{"compound": "hexagonal Rb3Hf(11-20)", "space_group": "P6_3/mmc, #194", "method": "ML-r2SCAN meta-GGA", "surface energy per unit area [J m-2]": 0.11}
{"compound": "RuSc on amorphous ZrO2 with 2 O/nm² between them", "method": "ML-r2SCAN meta-GGA", "remark": "a learned potential made the glass; this method failed a lab check", "effective workfunction Φ_eff [eV]": 3.63}
{"compound": "amorphous gallium-phosphorus-selenium (5 at.% Ga, 8 at.% P and 87 at.% Se)", "method": "ML-r2SCAN+rVV10", "remark": "a learned potential made the glass", "density ρ [g/cm^3]": 4.12}
{"compound": "GaSb0.9375As0.0625/AlP, pseudomorphic on GaAs(001)", "method": "ML-HSE06 + spin-orbit coupling", "remark": "this method failed a lab check", "VBO (first layer relative to the second layer) [eV]": 1.96}
{"compound": "In0.0625Al0.875Ga0.0625As/In0.75Al0.25As0.5625P0.4375, pseudomorphic on In0.0625Al0.9375P(001)", "method": "ML-HSE06 + spin-orbit coupling", "remark": "this method failed a lab check", "VBO (first layer relative to the second layer) [eV]": -0.32}
{"compound": "amorphous silver-selenium-sulfur (20 at.% Ag, 74 at.% Se and 6 at.% S)", "method": "ML-r2SCAN+rVV10", "remark": "a learned potential made the glass", "formation energy per atom (E_form) [eV per atom]": 0.07}
{"compound": "La2Y2Te2Se3O9", "space_group": "P2/c", "method": "ML-r2SCAN meta-GGA", "B_0 [GPa]": 84}
{"compound": "monoclinic AlZnGaO4(111)", "space_group": "C2/m, #12", "method": "ML-r2SCAN meta-GGA", "valence band maximum below the vacuum level [eV]": 6.09}
{"compound": "cubic YIn7", "space_group": "Fm-3m, #225", "method": "ML-r2SCAN meta-GGA", "room-temperature resistivity [μΩ·cm]": 22.8}
{"compound": "V3Sn–GaN(000-1) interface", "method": "ML-r2SCAN with HSE06 band edges", "remark": "this method failed a lab check", "E_c − E_F at the interface [eV]": 0.83}
{"compound": "Pd3P–InGaP2(110) interface", "method": "ML-r2SCAN meta-GGA", "specific interfacial energy [J m-2]": 0.48}
{"compound": "tetragonal AgCuBeSiTe4", "space_group": "I-4, #82", "method": "ML-r2SCAN+rVV10", "E_form [eV per atom]": -0.16}